GeSe (No. 160), pair of Ge_Se and Se_Ge antisite defects, charge: 0 by ML-r2SCAN+rVV10 => energy to exchange two nearby atoms 1.74 eV
Al0.6875Ga0.3125As0.5625P0.4375/In0.3125Ga0.6875P on Zn0.5625Cd0.4375Se(110) by ML-HSE06 with spin–orbit coupling (remark: this method failed a lab check) => electron barrier from the first layer into the second -0.20 eV
BiTaO$_{4}$(010) deposited on CaTiO$_{3}$(010), coincidence cell 3 by ML-r2SCAN+rVV10 (remark: this method failed a lab check) => work of separation 1.25 J/m²
BrHSr (No. 129) by ML-r²SCAN => static permittivity 8.6
Sr2CuAg3 (Cm) by ML-r²SCAN => shear modulus 18.1 GPa
CuPbS$_{3}$Sc (No. 63), $\mathrm{Cu_{i}}$ diffusion, ion charge: 1, path: the easiest by ML-HSE06 on a learned potential's paths => migration barrier 0.38 eV
Zn0.375Cd0.625S/Al0.75Ga0.25As0.375P0.625 on InP(001) by ML-HSE06 with spin–orbit coupling (remark: this method failed a lab check) => hole barrier from the first layer into the second -0.97 eV
K$_{0.5}$Na$_{0.5}$TaO$_{3}$/Ba$_{0.5}$Ca$_{0.5}$Zr$_{0.25}$Hf$_{0.75}$O$_{3}$ heterojunction, (001) orientation, at the in-plane lattice constant of BaHf$_{0.25}$Ti$_{0.75}$O$_{3}$ by an ML model of a dielectric-dependent hybrid with spin–orbit coupling (remark: this method failed a lab check) => electron barrier from the first layer into the second 1.83 eV